Estimates, from a fitted model

ML-estimated energy gap [electron volts]
ZnC₂N₂O₂ is 4.98
As2KO13P3 (Ima2) is 4.88
Hg₃AsS₄I₀.₀₅Cl₀.₉₅ is 2.46
Te₀.₈GaSe₀.₂ (P6̄m2, #187) is 1.48
NbSBr₃ is 1.56
Cs₂Ti₂NiS₆ is 0.96
K₂Hg₃S₄ is 2.53
Cs₃Zn₃Cd₆InP₈ is 1.31
HfMnS₃ (Pnma, #62) is 1.63
PO is 4.95
Zn1.1Bi0.04Ga1.76Ge0.1O4 is 4.36
Ni₂Ga₂O₂Se₃ is 1.32
Sn₀.₉₆In₀.₀₄S is 1.09
K₃Nd₀.₂₅La₀.₇₅As₂S₈ is 2.38
Rb₂SnBr₅.₁₁I₀.₈₉ is 2.18
Ag2Se4SiZn is 2.36
Sr₀.₈₅Pb₀.₁₅MnO₃ is 2.03
Ga₀.₆₃Sb₁.₃₇Se₀.₃ is 0.64
Ge₂Sb₂Se₅ is 0.92
GdYSe₃ (Pnma, #62) is 1.56
CsPb₀.₃₅Sn₀.₆₅I₃ is 1.31
LiZn₀.₉₅Pt₀.₀₅As is 1.25
CaMg₂P₂ is 2.15
CsIO2F1.99Cl0.01 is 4.49